Machine-learning estimates, not calculations

Compound, Functional, Remark, Result
Ir (001) in contact with Mo2N (101) (anti-anatase type), estimated r²SCAN+rVV10, "this method has passed no lab check, and failed one on pairs that react", work of separation (WoS) 4.6 J/m2
GaAs (111)B/La4O4Se3 (100) interface, estimated r²SCAN+rVV10, -, work of interfacial separation 0.74 J/m2
P4/mmm FePt(001) on F-43m ScNiBi(110), estimated r²SCAN+rVV10, this method failed a lab check: work of separation, work of interfacial separation 2.86 J/m2
P63/mmc NbSe2(0001) on Pna21 BiInO3(010), estimated r²SCAN+rVV10, this method failed a lab check: work of separation, work of interfacial separation 0.46 J/m2
trigonal La2O3 (0001)/Er2O2Se (0001) interface, estimated r²SCAN+rVV10, -, work of interfacial separation 2.08 J/m2
AlNbO4 (110)/K2S (110) interface, estimated r²SCAN+rVV10, -, work of interfacial separation 0.77 J/m2
CrB (010)/Nb (100) interface, estimated r²SCAN+rVV10, -, work of interfacial separation 5.09 J/m2
Pm-3m ScAl3(100) on Pbam PbZrO3(001), estimated r²SCAN+rVV10, this method failed a lab check: work of separation, work of interfacial separation 1.81 J/m2